Estimates for ideal, clean interfaces

Formula, Method, Remark, Result
WSe2(0001) (P63/mmc)/BaNiO3(10-10) (P63/mmc) stack, estimated r2SCAN+rVV10, -, separation work 0.33 J m⁻²
LaB6(111) (Pm-3m)/TaSb2(001) (C2/m) stack, estimated r2SCAN+rVV10, -, separation work 2.4 J m⁻²
C(0001) (P63/mmc)/Ni2Si(101) (Pnma) stack, estimated r2SCAN+rVV10, -, separation work 0.56 J m⁻²
Ce(001) on B-ended TiB2(0001) (aluminium diboride structure), estimated r2SCAN+rVV10, "this method has passed no lab check, and failed one on pairs that react", ideal work of separation (W_sep) 5.1 J m⁻²
P-31m SrSb2O6(10-11) on Pca21 ZrO2(110), estimated r2SCAN+rVV10, -, separation work 1.95 J m⁻²
I4/mmm Sr3Ti2O7(001) on R-3m NaTmS2(10-14), estimated r2SCAN+rVV10, -, separation work 1.33 J m⁻²
P4/mmm Sr2Nb5O9(001) on P4/nmm ThOS(001), estimated r2SCAN+rVV10, this method failed a lab check: work of separation, separation work 1.47 J m⁻²
ThNi2(0001) (P6/mmm)/ScS(100) (Fm-3m) stack, estimated r2SCAN+rVV10, -, separation work 2.23 J m⁻²
R-3m RbLaO2(0001) on Fm-3m Rb2TeCl6(111), estimated r2SCAN+rVV10, -, separation work 0.34 J m⁻²
Tl(0001) on PbF2(111) (fluorite structure), estimated r2SCAN+rVV10, this method failed a lab check: a work of adhesion's change between two substrates, ideal work of separation (W_sep) 0.45 J m⁻²
Mo(110) (Im-3m)/TlCl(100) (Pm-3m) stack, estimated r2SCAN+rVV10, this method failed a lab check: work of separation, separation work 0.61 J m⁻²
I4/mcm CuAl2(211) on R-3m BaGeF6(01-12), estimated r2SCAN+rVV10, this method failed a lab check: work of separation, separation work 0.79 J m⁻²
Re(0001) in contact with B-terminated aluminium diboride-type ZrB2(0001), estimated r2SCAN+rVV10, "this method has passed no lab check, and failed one on pairs that react", ideal work of separation (W_sep) 5.89 J m⁻²
Pm-3m Ca3PN(110) on Fddd Sc2Te3(001), estimated r2SCAN+rVV10, -, separation work 1.25 J m⁻²
C2/c CaAl4O7(100) on P4/nmm BiOI(001), estimated r2SCAN+rVV10, -, separation work 0.27 J m⁻²
Pd(111) (Fm-3m)/LaCuO2(01-12) (R-3m) stack, estimated r2SCAN+rVV10, this method failed a lab check: work of separation, separation work 1.47 J m⁻²
P6/mmm VB2(10-12) on Fm-3m GeTe(100), estimated r2SCAN+rVV10, this method failed a lab check: work of separation, separation work 2.45 J m⁻²
Zn(0001) (P63/mmc)/CuSe2(101) (Pnnm) stack, estimated r2SCAN+rVV10, -, separation work 0.84 J m⁻²
Ba3In2O6(001) (I4/mmm)/SnF4(001) (I4/mmm) stack, estimated r2SCAN+rVV10, -, separation work 0.41 J m⁻²
Y2BiO2(101) (I4/mmm)/Sn(110) (I41/amd) stack, estimated r2SCAN+rVV10, -, separation work 1 J m⁻²
I4/mmm Ca2ZnN2(001) on F-43m ScNiSb(110), estimated r2SCAN+rVV10, -, separation work 1.19 J m⁻²
I41/amd WB(001) on P42/mnm FeGa3(001), estimated r2SCAN+rVV10, this method failed a lab check: work of separation, separation work 2.99 J m⁻²
I-42d CuGaSe2(101) on P2/c ZnWO4(010), estimated r2SCAN+rVV10, -, separation work 0.42 J m⁻²
NdGa2(10-11) (P6/mmm)/Ir2Si(100) (Pnma) stack, estimated r2SCAN+rVV10, -, separation work 3.89 J m⁻²
Pd13Te3(100) (Fd-3m)/PrOCl(001) (P4/nmm) stack, estimated r2SCAN+rVV10, this method failed a lab check: work of separation, separation work 0.61 J m⁻²
CaPdF6(01-12) (R-3)/BiTaO4(100) (Pnna) stack, estimated r2SCAN+rVV10, -, separation work 0.89 J m⁻²
Fm-3m Al(110) on P63mc PbI2(0001) [4H polytype], estimated r2SCAN+rVV10, this method failed a lab check: work of separation, separation work 0.29 J m⁻²
K(110) in contact with B-terminated aluminium diboride-type NbB2(0001), estimated r2SCAN+rVV10, "this method has passed no lab check, and failed one on pairs that react", ideal work of separation (W_sep) 1.54 J m⁻²
TaO2(100) (P42/mnm)/Mo5Ge3(110) (I4/mcm) stack, estimated r2SCAN+rVV10, -, separation work 1.83 J m⁻²
CrB4(101) (Pnnm)/Al(110) (Fm-3m) stack, estimated r2SCAN+rVV10, -, separation work 2.37 J m⁻²
Cu(111) (Fm-3m)/IrO2(100) (P42/mnm) stack, estimated r2SCAN+rVV10, -, separation work 2.57 J m⁻²
AuSn(10-10) (P63/mmc)/Hf3Si2(100) (P4/mbm) stack, estimated r2SCAN+rVV10, -, separation work 2.68 J m⁻²